Surrogate-model predictions

At the ML-predicted r²SCAN+rVV10 level, Pna2_1 MgSiN2(010)/C2/c Ta2O5(100) shows a work of separation of 2.78 J/m^2. At the ML-predicted r²SCAN+rVV10 level, Pnnm NiSb2(101) on P-31m Ta2N(0001) shows a work of separation of 3.16 J/m^2. According to ML-predicted r²SCAN+rVV10, P-3m1 CaMg2As2(10-11)/R-3m Cs2O(10-14) has a work of separation of 1.15 J/m^2. According to ML-predicted r²SCAN+rVV10, Cmcm VB(111)/P6_3mc ZnO(10-10) (remark: this method failed a lab check: work of separation) has a work of separation of 1.99 J/m^2. At the ML-predicted r²SCAN+rVV10 level, Pm-3m HfRu(100)/P6_3/mmc AuSn(10-11) shows a work of separation of 3.93 J/m^2. According to ML-predicted r²SCAN+rVV10, Fm-3m Cu(111)/P6_3/mmc Sc2O2S(0001) (remark: this method failed a lab check: work of separation) has a work of separation of 0.86 J/m^2. At the ML-predicted r²SCAN+rVV10 level, the Rh(111)/C54-type TiSi2(010) interface (remark: this method has passed no lab check, and failed one on pairs that react) shows a work of separation of 4.66 J/m^2. At the ML-predicted r²SCAN+rVV10 level, R-3m RbDyO2(0001)/P2_12_12 As2SO6(001) shows a work of separation of 0.39 J/m^2. At the ML-predicted r²SCAN+rVV10 level, F-43m InSb(111)A/Immm Na2PtO2(010) shows a work of separation of 0.72 J/m^2. At the ML-predicted r²SCAN+rVV10 level, P-31m Ta2N(10-10)/P6_3/mmc Nb2AlC(0001) shows a work of separation of 4.52 J/m^2. At the ML-predicted r²SCAN+rVV10 level, P6/mmm NbB2(10-11) on I4/mmm In(110) shows a work of separation of 1.59 J/m^2. According to ML-predicted r²SCAN+rVV10, Im-3m K(110) on Fm-3m ScSe(100) has a work of separation of 0.44 J/m^2. At the ML-predicted r²SCAN+rVV10 level, Im-3m Nb(110)/Im-3m Li(111) shows a work of separation of 1.79 J/m^2. At the ML-predicted r²SCAN+rVV10 level, Pnma SrNbO3(101)/P4/mmm MnAl(001) shows a work of separation of 3.07 J/m^2. At the ML-predicted r²SCAN+rVV10 level, P6_3/mmc ScAl3C3(0001)/C2/m MnPS3(001) shows a work of separation of 1.19 J/m^2. At the ML-predicted r²SCAN+rVV10 level, Immm CsS(011)/Pnma GeS(100) shows a work of separation of 0.26 J/m^2. According to ML-predicted r²SCAN+rVV10, Pnma CaSnO3(100) on Pnma YF3(010) has a work of separation of 1.44 J/m^2. At the ML-predicted r²SCAN+rVV10 level, I4/m CsAgO(101)/Pnma SrCO3(001) shows a work of separation of 0.59 J/m^2. According to ML-predicted r²SCAN+rVV10, P4/mmm CoPt(001)/I-4 ZnAl2Se4(001) (remark: this method failed a lab check: work of separation) has a work of separation of 1.83 J/m^2. According to ML-predicted r²SCAN+rVV10, P4/mbm V3B2(100)/I4/mcm TiSb2(110) has a work of separation of 3.4 J/m^2. At the ML-predicted r²SCAN+rVV10 level, F-43m GaAs(111)B/P6_3/mmc YSF(0001) shows a work of separation of 0.66 J/m^2. According to ML-predicted r²SCAN+rVV10, Pm-3n Mo3Si(100)/Cmcm NiB(010) has a work of separation of 3.68 J/m^2. According to ML-predicted r²SCAN+rVV10, Im-3m Cr(110) on Pnma Co2Si(001) has a work of separation of 4.2 J/m^2. According to ML-predicted r²SCAN+rVV10, P4/mmm TaRu(101)/P-3m1 Er2O2Se(01-11) (remark: this method failed a lab check: work of separation) has a work of separation of 2 J/m^2.